At the ML-r2SCAN+rVV10 level, the (01-12) surface of Cs2Pd2Cd (R-3m) shows a γ_surf of 0.31 J m⁻².
According to ML-DFT-r2SCAN, the (010) surface of Zr3O3N2 (Cm) has a γ_surf of 1.30 J m⁻².
According to ML-DFT-r2SCAN, the (100) surface of V2Al3 (P4/m) has a γ_surf of 1.90 J m⁻².
At the ML-DFT-r2SCAN level, the (101) surface of Sc2BC2 (I4/mmm) shows a γ_surf of 2.12 J m⁻².